ML estimates for real and hypothetical materials (not first-principles results).

ML-HSE06 on a learned potential's paths run on Hf11Ti4Pb14SO43 (I4mm), Pb migration by the vacancy mechanism, charge: 2, path: the easiest finished: E_mig = 2.96 eV
ML-r2SCAN+D3 run on a-Si65Al9S26 (remark: a learned potential made the glass) finished: formation energy per atom (ΔEf) = -0.49 eV per atom